Neural-network predictions for materials that may not exist (not calculations)

Compound, Symmetry, System, Method, κ_L at 100 nm grain size [W/m·K]
BaSrSi2S6, "Cm, no. 8", at 300 K, ML-r²SCAN+rVV10, 0.65
Nb2BiSe2O9F3, "P-1, no. 2", at 300 K, ML-DFT (r2SCAN), 1.23
Na2FeAlO4, "P-3m1, no. 164", at 300 K, ML-r²SCAN+U, 9.9
TiAsO4, "Cmcm, no. 63", at 300 K, ML-r²SCAN+U, 6.6